Estimated by a model fitted to DFT

compound & theory & remark & ideal work of separation [J m⁻²] \\
\hline
trigonal CaI$_2$(0001) with a cubic Ti$_3$InN(111) overlayer & ML-predicted r2SCAN+rVV10 & this method failed a lab check: work of separation & 0.29 \\
fluorite-structured CdF$_2$(110) with a Be(0001) overlayer & ML-predicted r2SCAN+rVV10 & this method failed a lab check: a work of adhesion's change between two substrates & 1.3 \\
cubic Na$_3$OCl(100) with a hexagonal YB$_2$(10-11) overlayer & ML-predicted r2SCAN+rVV10 & this method failed a lab check: work of separation & 1.31 \\
trigonal Pr$_2$O$_2$Se(01-11) with a cubic Pt(100) overlayer & ML-predicted r2SCAN+rVV10 & this method failed a lab check: work of separation & 1.93 \\
cubic Li(110) with a tetragonal PaAs$_2$(001) overlayer & ML-predicted r2SCAN+rVV10 & - & 1.63 \\
I-42m V3S(101) on R-3c TeO3(01-12) & ML-predicted r2SCAN+rVV10 & this method failed a lab check: work of separation & 7.64 \\
Cmcm YGe(111) on P63/mmc Ru(0001) & ML-predicted r2SCAN+rVV10 & - & 3.39 \\
tetragonal CdGeAs$_2$(101) with a cubic NbRh$_3$(100) overlayer & ML-predicted r2SCAN+rVV10 & this method failed a lab check: work of separation & 2.86 \\
P4/nmm InBi(001) on P3121 GaAsO4(01-12) & ML-predicted r2SCAN+rVV10 & this method failed a lab check: work of separation & 0.47 \\
orthorhombic YFeO$_3$(001) with a rhombohedral GeTe(11-20) overlayer & ML-predicted r2SCAN+rVV10 & - & 0.91 \\
tetragonal LaSF(101) with a tetragonal Mo$_2$B(001) overlayer & ML-predicted r2SCAN+rVV10 & this method failed a lab check: work of separation & 2.04 \\
hexagonal YGa$_2$(11-20) with a cubic Ta(110) overlayer & ML-predicted r2SCAN+rVV10 & - & 3.42 \\